# Output of a DFT surrogate

crystal	functional	result
tetragonal BiOF(001) on a cubic C(110) substrate	ML-r²SCAN+rVV10 with HSE06 band edges	valence-band edge of BiOF above that of C -1.35 eV
cubic AgBr(110) on a tetragonal SnO<sub>2</sub>(110) substrate	ML-r²SCAN+rVV10 with HSE06 band edges	valence-band edge of AgBr above that of SnO<sub>2</sub> 2.16 eV